## tetragonal Ga12ScZr4Y (I-4m2)
ML-r2SCAN results
resistivity–mean free path product along the worst axis: 32 ×10⁻¹⁶ Ω m²

## cubic MnMoTiNb (F-43m)
ML-r2SCAN results
ΔE_f with SOC: 0.0 eV per atom